* MgAu₂SiSe₄(100) surface (I222): ML-r2SCAN+rVV10 predicted energy gap at the surface 1.33 eV
* BaCrP₂O₇(010) surface (P-1): ML-r2SCAN+U predicted energy gap at the surface 2.68 eV
* Sr₂ZrO₄(100) surface (Pbca): ML-DFT (r2SCAN) predicted energy gap at the surface 3.63 eV
* M'-HoTaO₄(010) surface: ML-DFT (r2SCAN) (remark: 4f levels left out) predicted energy gap at the surface 4.56 eV
* ZnAl4O7 (C2/c), (001) surface: ML-DFT (r2SCAN) predicted energy gap at the surface 3.54 eV
* Mg₄As₂O(103) surface (I4/mmm): ML-r2SCAN+rVV10 predicted energy gap at the surface 0.96 eV
* Ba₄Ni₃O₉(11-20) surface (P321): ML-DFT (r2SCAN) predicted energy gap at the surface 0.99 eV
* Sr2SnS4 (P21/c), (110) surface: ML-r2SCAN+rVV10 predicted energy gap at the surface 2.19 eV
* Ca₃SbP(111) surface (P2₁/c): ML-r2SCAN+rVV10 predicted energy gap at the surface 0.86 eV
* NiMoO₃(0001) surface (R-3): ML-r2SCAN+U predicted energy gap at the surface 1.12 eV
* SrCa2GeS4 (Cm), (20-1) surface: ML-r2SCAN+rVV10 predicted energy gap at the surface 1.42 eV
* ZnCo2O4 (Fd-3m), (100) surface: ML-DFT (r2SCAN) predicted energy gap at the surface 1.02 eV
* TiO₂(111) surface (Fm-3m): ML-DFT (r2SCAN) predicted energy gap at the surface 2.36 eV
* CaBe₂Sb₂(10-10) surface (P-3m1): ML-r2SCAN+rVV10 predicted energy gap at the surface 0.45 eV
* BaLa2O4 (Pnma), (001) surface: ML-DFT (r2SCAN) predicted energy gap at the surface 3.31 eV
* Rb₂KHoF₆(010) surface (P2₁/c): ML-DFT (r2SCAN) (remark: 4f levels left out) predicted energy gap at the surface 6.38 eV
* RbAlNb₂O₇(110) surface (Imma): ML-DFT (r2SCAN) predicted energy gap at the surface 2.73 eV
* LaTi3N5 (P212121), (001) surface: ML-DFT (r2SCAN) predicted energy gap at the surface 0.99 eV
* SOF2 (P21), (10-1) surface: ML-DFT (r2SCAN) predicted energy gap at the surface 5.61 eV
* WO₃(110) surface (Pm-3m): ML-DFT (r2SCAN) predicted energy gap at the surface 0.91 eV
* Sr3Ag2Fe2O5S2 (I4/mmm), (001) surface: ML-DFT (r2SCAN) predicted energy gap at the surface 1.14 eV
* C₁₀H₁₂F₁₀S₈(010) surface (P-1): ML-r2SCAN+rVV10 predicted energy gap at the surface 1.77 eV
* MnF₂(100) surface (Pnma): ML-r2SCAN+rVV10 predicted energy gap at the surface 3.88 eV
* BAsS₄(10-12) surface (P3₁21): ML-DFT (r2SCAN) predicted energy gap at the surface 1.42 eV
* ZnMoO₄(001) surface (P1): ML-DFT (r2SCAN) predicted energy gap at the surface 3.53 eV
* ZnMgS2 (Pmn21), (100) surface: ML-r2SCAN+rVV10 predicted energy gap at the surface 3.30 eV
* CaSe₂As₂(121) surface (P2₁/c): ML-r2SCAN+rVV10 predicted energy gap at the surface 0.93 eV
* Na₂PtCl₆(331) surface (Fm-3m): ML-r2SCAN+rVV10 predicted energy gap at the surface 1.79 eV
* Cs3YBiSb (Pbcm), (010) surface: ML-r2SCAN+rVV10 predicted energy gap at the surface 0.87 eV
* Na₄Sr₃Ge₂N₆(11-1) surface (C2/m): ML-DFT (r2SCAN) predicted energy gap at the surface 1.03 eV
* CaAl2TeO6 (C2/c), (010) surface: ML-DFT (r2SCAN) predicted energy gap at the surface 3.35 eV
* PbGeO3 (P41), (110) surface: ML-DFT (r2SCAN) predicted energy gap at the surface 2.63 eV